Surrogate-model predictions

Formula  Functional  Remark  Work of separation [J/m²]
Im-3m Ta(110) on P3121 BiPO4(10-10)  ML-predicted r2SCAN+rVV10  this method failed a lab check: work of separation  2.04
Pb(111) on TiSi(210) (FeB structure)  ML-predicted r2SCAN+rVV10  this method has passed no lab check, and failed one on pairs that react  1.17
I4/mcm Ta₂Si(112) with a Pm-3m YPd₃(111) overlayer  ML-predicted r2SCAN+rVV10  -  3.62
Pm-3m Pd₃Sn(111) with a Pm-3m TaIr₃(111) overlayer  ML-predicted r2SCAN+rVV10  -  4.48
P-3m1 CaCd₂As₂(0001) with an Amm2 BaTiO₃(010) overlayer  ML-predicted r2SCAN+rVV10  -  0.65
Fd-3m HfMo2(111) on Ibam Ti6Ge5(110)  ML-predicted r2SCAN+rVV10  -  4.53
P-3m1 CaCd₂P₂(10-11) with a P-6m2 LiPd(10-10) overlayer  ML-predicted r2SCAN+rVV10  this method failed a lab check: work of separation  1.93
P42/mnm MnF2(100) on F-43m BeTe(110)  ML-predicted r2SCAN+rVV10  -  0.73
R-3m HgIn(10-14) with a Pm-3m VTc(100) overlayer  ML-predicted r2SCAN+rVV10  -  3.02
Cmcm BaZnOS(010) with a P4/nmm PrOCl(001) overlayer  ML-predicted r2SCAN+rVV10  -  0.46
Pm-3n V3Si(110) on Fm-3m Ag(110)  ML-predicted r2SCAN+rVV10  -  3.02
Pnma CsPbBr₃(010) with a Pnma SrSnO₃(010) overlayer  ML-predicted r2SCAN+rVV10  -  1.08